Surrogate-model predictions

cubic SrSe(100) covered by bcc Li(100) / ML-estimated r2SCAN+rVV10 (remark: this method failed a lab check: work of separation) / work of separation (WoS): 0.5 J m-2
orthorhombic Y3Ge5(001) covered by hexagonal WC(10-10) / ML-estimated r2SCAN+rVV10 / work of separation (WoS): 2.93 J m-2
Pm-3m BaNbO3(110) on F-43m BeSe(110) / ML-estimated r2SCAN+rVV10 (remark: this method failed a lab check: work of separation) / work of separation (WoS): 1.36 J m-2
C-type Pr2O3(110) covered by cubic ZrMo2(110) / ML-estimated r2SCAN+rVV10 (remark: this method failed a lab check: work of separation) / work of separation (WoS): 2.22 J m-2